ML estimates for possibly hypothetical materials.

Within an ML model of a dielectric-dependent hybrid + SOC, β-Al0.75In0.25GaO3/β-LuIn0.25Sc0.75O3 on β-Ga2O3(010) (remark: this method failed a lab check) is found to have a VBM of β-Al₀.₇₅In₀.₂₅GaO₃ relative to β-LuIn₀.₂₅Sc₀.₇₅O₃ of -0.46 eV.

the interface of NaTaO₃ with BiGaO₃, strained to AgNbO₃ (001) was studied in an ML model of a dielectric-dependent hybrid + SOC (remark: this method failed a lab check), where its VBM of NaTaO₃ relative to BiGaO₃ equals -1.11 eV.

Within an ML model of a dielectric-dependent hybrid + SOC, the interface of β-AlGaO₃ with β-Al₀.₅In₀.₂₅Ga₁.₂₅O₃, strained to β-Al₀.₇₅In₀.₂₅GaO₃ (001) (remark: this method failed a lab check) is found to have a VBM of β-AlGaO₃ relative to β-Al₀.₅In₀.₂₅Ga₁.₂₅O₃ of -0.17 eV.

Within an ML model of a dielectric-dependent hybrid + SOC, Ba0.5Pb0.5SnO3/YInO3 on SrHfO3(001) (remark: this method failed a lab check) is found to have a VBM of Ba₀.₅Pb₀.₅SnO₃ relative to YInO₃ of -0.10 eV.

the interface of La₀.₅Bi₀.₅Ga₀.₇₅In₀.₂₅O₃ with PbZr₀.₇₅Sn₀.₂₅O₃, strained to SrZr₀.₂₅Sn₀.₇₅O₃ (001) was studied in an ML model of a dielectric-dependent hybrid + SOC (remark: this method failed a lab check), where its VBM of La₀.₅Bi₀.₅Ga₀.₇₅In₀.₂₅O₃ relative to PbZr₀.₇₅Sn₀.₂₅O₃ equals -0.20 eV.

the interface of β-Al₀.₅In₀.₂₅Ga₁.₂₅O₃ with β-Al₀.₅Ga₁.₅O₃, strained to β-Al₂O₃ (001) was studied in an ML model of a dielectric-dependent hybrid + SOC (remark: this method failed a lab check), where its VBM of β-Al₀.₅In₀.₂₅Ga₁.₂₅O₃ relative to β-Al₀.₅Ga₁.₅O₃ equals 0.12 eV.

the interface of β-In₀.₂₅Ga₁.₇₅O₃ with β-Al₀.₂₅In₀.₅Ga₁.₂₅O₃, strained to β-Ga₂O₃ (001) was studied in an ML model of a dielectric-dependent hybrid + SOC (remark: this method failed a lab check), where its VBM of β-In₀.₂₅Ga₁.₇₅O₃ relative to β-Al₀.₂₅In₀.₅Ga₁.₂₅O₃ equals -0.18 eV.

Within an ML model of a dielectric-dependent hybrid + SOC, the interface of SrHfO₃ with Ba₀.₅Pb₀.₅TiO₃, strained to BiScO₃ (001) (remark: this method failed a lab check) is found to have a VBM of SrHfO₃ relative to Ba₀.₅Pb₀.₅TiO₃ of -1.31 eV.

Within an ML model of a dielectric-dependent hybrid + SOC, the interface of BaZrO₃ with AgTaO₃, strained to LaInO₃ (001) (remark: this method failed a lab check) is found to have a VBM of BaZrO₃ relative to AgTaO₃ of -0.84 eV.

LaAlO3/NaNbO3 on LaAlO3(001) was studied in an ML model of a dielectric-dependent hybrid + SOC (remark: this method failed a lab check), where its VBM of LaAlO₃ relative to NaNbO₃ equals 0.05 eV.

the interface of Ba₀.₅Sr₀.₅Zr₀.₇₅Ti₀.₂₅O₃ with PbZr₀.₅Sn₀.₅O₃, strained to BiAlO₃ (001) was studied in an ML model of a dielectric-dependent hybrid + SOC (remark: this method failed a lab check), where its VBM of Ba₀.₅Sr₀.₅Zr₀.₇₅Ti₀.₂₅O₃ relative to PbZr₀.₅Sn₀.₅O₃ equals -1.01 eV.

the interface of LaAl₀.₅Sc₀.₅O₃ with SrHf₀.₅Sn₀.₅O₃, strained to BaSnO₃ (001) was studied in an ML model of a dielectric-dependent hybrid + SOC (remark: this method failed a lab check), where its VBM of LaAl₀.₅Sc₀.₅O₃ relative to SrHf₀.₅Sn₀.₅O₃ equals 0.64 eV.